- tetragonal Hf2 In1 Ti3 [P-4m2]: ML-r²SCAN+rVV10 bulk modulus K 109 GPa
- ZnS2 [P-421m]: ML-HSE ε(0) 7.5
- amorphous Te45Ba42Ge13 oxide: ML-r²SCAN+rVV10 (remark: a learned potential made the glass) formation energy per atom -2.02 eV/atom
- tetragonal O7 Tc2 W1 [I-4m2]: ML-r²SCAN predicted bandgap energy 0.03 eV
- hexagonal In3 Ni1 Y8 [P6_3mc]: ML-r²SCAN formation energy from the elements -0.46 eV/atom
- Nd(SeH)3 [P63/m], (11-20) surface: ML-r²SCAN+rVV10 surface formation energy 0.33 J/m2
- tetragonal H6 N1 O4 V1 [I-42d]: ML-HSE formation energy from the elements -1.24 eV/atom
- orthorhombic Al1 Ba3 Ge2 [Pnma]: ML-r²SCAN predicted bandgap energy 0.00 eV
- Mg3Al3Zn44InPd [P1]: ML-r²SCAN predicted bandgap energy 0.00 eV
- RbK(NH2)2 [Pm], (210) surface: ML-r²SCAN surface formation energy 0.16 J/m2
- NiSb2 on AlN(0001): ML-r²SCAN interfacial energy 2.13 J/m2
- rhombohedral Cd1 O3 Ti1 [R-3]: ML-HSE06, on the structure from r²SCANh HSE06 electronic dielectric constant 4.73